{"compound": "BaSr2Ir", "space_group": "Cm, No. 8", "method": "ML-r2SCAN+rVV10", "plasma energy [eV]": 2.15}
{"compound": "YScAu", "space_group": "P2_1/m, No. 11", "method": "ML-r²SCAN", "plasma energy [eV]": 2.19}